| Formula | Symmetry | Theory | G-modulus [GPa] |
|---|---|---|---|
| CuSbTe | #156 | ML-r2SCAN+rVV10 | 23.9 |
| Y<sub>4</sub>Ti<sub>4</sub>Bi<sub>3</sub>Te<sub>4</sub>Se | #160 | ML-r2SCAN+rVV10 | 40.9 |
| Hf<sub>8</sub>Nb<sub>4</sub>V<sub>12</sub>Si<sub>6</sub>Tc<sub>21</sub> | #229 | ML-DFT-r2SCAN | 115 |
| Zn3Bi2Se6 | C2 | ML-DFT-r2SCAN | 15.8 |
| Mg<sub>5</sub>Ru<sub>4</sub>Zn | #164 | ML-DFT-r2SCAN | 48.9 |
| Ga<sub>7</sub>Al<sub>8</sub>BAs<sub>8</sub>P<sub>8</sub> | #2 | ML-r2SCAN+rVV10 | 50 |
| Na<sub>3</sub>MnIn<sub>3</sub>O<sub>8</sub> | #166 | ML-r2SCAN+U | 59 |
| Ag4Au8In | Pmm2 | ML-DFT-r2SCAN | 22.9 |
| Ca2Mg2Zn | Immm | ML-DFT-r2SCAN | 18.3 |
| Ni<sub>4</sub>RhTaO<sub>8</sub> | #71 | ML-DFT-r2SCAN | 67 |
| K<sub>2</sub>LaPuO<sub>6</sub> | #225 | ML-r2SCAN+U | 45.9 |
| Pd7Zn | I4/mmm | ML-DFT-r2SCAN | 50 |
| SnSb4H2N8 | Cmc21 | ML-DFT-r2SCAN | 26.6 |
| Zr6Pb3C4 | P-6m2 | ML-DFT-PBEsol | 73 |
| rhombohedral CeFe3(GaO3)4 | No. 155 | ML-r2SCAN+U | 79 |
| Tl5PbSi3 | P-3m1 | ML-DFT-PBEsol | 10.6 |